Estimates, from a fitted model

For each compound: ML-estimated enthalpy of formation [eV/atom]; ML-estimated highest phonon frequency [cm-1]; ML-estimated hardness [gigapascals]; ML-estimated compression modulus [GPa]
Tl2SbI2Br3, -0.64, 170, 0.440, 16
Na3In2SbSe6, -0.83, 220, 1.12, 33
Rb2Ti3O10, -2.40, 960, 4.36, 70
CsRbBrF7, -1.85, 570, 0.93, 14
CsK2In3SbAs3, -0.48, 230, 1.99, 26
Na14Ba2O9, -1.69, 400, 2.41, 52
LiAl4H13, -0.09, 2000, 4.43, 34
Rb2EuF5, -3.53, 420, 1.96, 31